A fitted model's guesses for possibly hypothetical materials.

With ML-DFT-r2SCAN, we obtain for a (01-15) slab of TaTi3N2 (R-3m) a γ_surf of 2.32 J m-2.
Calculations on a (0001) slab of BaTi4(AsO4)6 (R-3) (from the bulk band edges) with ML-DFT-r2SCAN yield an ionization potential of 8.05 eV.
Calculations on a (100) slab of CaNi6Al (P4/mmm) with ML-DFT-r2SCAN yield a γ_surf of 1.71 J m-2.
Calculations on Ca24Nb15VO64 (R3m) with ML-DFT-HSE06 yield a predicted Eg of 5.23 eV.
With ML-RPBE, we obtain for a (010) slab of Ca6BiSbSe4 (Immm) a RPBE ΔE_ads(*N) of 1.32 eV.
With ML-r²SCAN+rVV10, we obtain for amorphous La79Y16B5 oxynitride with 20% N (remark: a learned potential made the glass) a formation energy per atom of -3.14 eV atom⁻¹.
With ML-r²SCAN+rVV10, we obtain for amorphous Sn42W30Zn28 oxide (remark: a learned potential made the glass) an elastic modulus of 83 GPa.
With ML-HSE06+SOC, we obtain for the Cd0.5Hg0.5Te–Cd0.3125Hg0.6875Te heterointerface, pseudomorphic on MgTe(110) (remark: this method failed a lab check) a VBM of Hg0.5Cd0.5Te relative to Hg0.6875Cd0.3125Te of -0.08 eV.